A fitted model's guesses for possibly hypothetical materials (not first-principles results)

Crystal & Space group & System & Method & Remark & Result \\
\hline
PtAs2O6 & Pmna, #53 & v(Pt) defect, growth conditions most conducive to defect formation & ML-r2SCAN with HSE06 band edges & further charges may be stable & formation energy ΔEf with the Fermi level at the center of the bandgap 1.21 eV \\
MoTaCa2O6 & P21/m, #11 & - & ML-r2SCAN+U & - & effective mass of electrons 1.37 m₀ \\
Lu2Ti4In3C3 & Cm & - & ML-r2SCAN & - & shear modulus 82 GPa \\
RhSbP & P21/c & N on P's site, in the growth that favours it most & ML-r2SCAN with HSE06 band edges & further charges may be stable & formation energy ΔEf with the Fermi level at the center of the bandgap 3.18 eV \\
Sb2Y5F11 & C2/c, #15 & - & ML-r2SCAN+rVV10 & - & compression modulus 74 GPa \\
AlNa2CsS3 & Pmmn, #59 & - & ML-r2SCAN & - & low-frequency dielectric constant 7.9 \\
CuTiO3 & R-3 & Cu migration by the interstitial mechanism, charge: 2, path: the easiest & ML-HSE06 on a learned potential's paths & - & E_mig 0.82 eV \\
Hf2Ga5Pt18Au2 & Pm & - & ML-r2SCAN, quasi-harmonic to first order & - & direction-averaged linear expansion coefficient αL(300 K) computed with the r2SCAN functional 9.9 10⁻⁶/K \\
SnMgAg2Te4 & I-42m, #121 & - & ML-r2SCAN & - & high-frequency dielectric constant ε∞ (r2SCAN) 9.7 \\
U2PrK3S6 & C2/m, #12 & - & ML-r2SCAN+rVV10 & 4f levels left out & predicted band gap Eg 0.04 eV \\
BaAl2O4 & P63 & In on Al's site & ML-r2SCAN with HSE06 band edges & further charges may be stable & (-/0) level relative to the valence band maximum 5.32 eV \\
ZnCdMg2S4 & I-42m, #121 & Y(S) defect, growth conditions most conducive to defect formation & ML-r2SCAN with HSE06 band edges & further charges may be stable & formation energy ΔEf with the Fermi level at the center of the bandgap 3.86 eV \\
NiRh2 & Pnma, #62 & v(Rh)⁰ defect, Rh-rich growth conditions & ML-r2SCAN & - & formation energy E_f 1.61 eV \\
a-Te-Ga-S-Se (14 at.% Ga, 11 at.% S and 6 at.% Se, balance Te) & - & - & ML-r2SCAN with HSE06's shift & a learned potential made the glass; this method failed a lab check & predicted Tauc bandgap Eg 0.62 eV \\
orthorhombic PtO2 (010)/orthorhombic SrHfO3 (010) heterojunction & - & - & ML-r2SCAN+rVV10 with HSE06 band edges & - & valence band lineup (PtO2 measured from SrHfO3) 0.69 eV \\
Cd6Sr11Sb12 & C2/m, #12 & - & ML-r2SCAN+rVV10 & - & effective mass of electrons 0.38 m₀ \\
Fe6Ga6As9PN2 & P222, #16 & (101) surface, from the bulk band edges & ML-r2SCAN & - & ionization potential (IP) 4.93 eV \\
Sc4BiTe3 & P-3m1, #164 & - & ML-r2SCAN & - & electron-phonon resistivity at 300 K 52 μΩ·cm \\
C6H6Au2N4Si & P63, #173 & - & ML-r2SCAN+rVV10 & - & effective mass of electrons 0.97 m₀ \\
In8Sb7P & F-43m, #216 & (Sb_In + In_Sb) defect complex, charge: 0 & ML-r2SCAN+rVV10 & - & E_f (close antisite pair) 1.71 eV \\
CoSi2 (110)/1L MoSe2 contact & - & - & ML-r2SCAN+rVV10 & - & unrelaxed W_sep 0.66 J/m^2 \\
Pm-3m FeCo(110) on Ibam Na3AgO2(110) & - & - & ML-r2SCAN+rVV10 with HSE06 band edges & this method failed a lab check & n-SBH 0.90 eV \\
Ni3Li & P63/mmc, #194 & (10-10) surface & ML-r2SCAN & - & sulfur adsorption energy calculated with the r²SCAN functional -2.61 eV \\
BiPdLuO5 & Pnma, #62 & - & ML-r2SCAN & - & heat of formation -1.78 eV atom⁻¹ \\
As3Bi4 & R-3m & - & ML-PBEsol & - & electron-phonon resistivity at 300 K 26.0 μΩ·cm \\
FeVO2(SeO3)2 & P21/c & N on O's site & ML-r2SCAN with HSE06 band edges & further charges may be stable & (0/+) level relative to the valence band maximum 0.79 eV \\
Pd (110)/1L TiS3 contact & - & - & ML-r2SCAN+rVV10 with HSE06 band edges & this method failed a lab check & n-SBH 0.35 eV \\
In0.25Ga0.75As0.3125P0.6875/Hg0.5625Zn0.125Mg0.3125S0.875Se0.125 heterostructure, (001) orientation, at the in-plane lattice constant of AlP & - & - & ML-HSE06 + SOC & this method failed a lab check & conduction band lineup (Hg0.5625Zn0.125Mg0.3125S0.875Se0.125 measured from In0.25Ga0.75As0.3125P0.6875) -1.01 eV \\
BaAsN & P-6m2 & neutral N vacancy, N-rich & ML-r2SCAN+rVV10 & - & formation energy E_f 1.59 eV \\
HgCdS (6.25% Hg)/InP heterostructure, (110) orientation, at the in-plane lattice constant of GaSb & - & - & ML-HSE06 + SOC & this method failed a lab check & conduction band lineup (InP measured from Hg0.0625Cd0.9375S) 0.04 eV \\
Ti3Ga/3C-SiC (110) metal-semiconductor junction & - & - & ML-r2SCAN with HSE06 band edges & this method failed a lab check & n-SBH 0.28 eV \\
SnAg2BaS4 & I222, #23 & v(Ba)⁰ defect, Ba-rich growth conditions & ML-r2SCAN & - & formation energy E_f 5.49 eV \\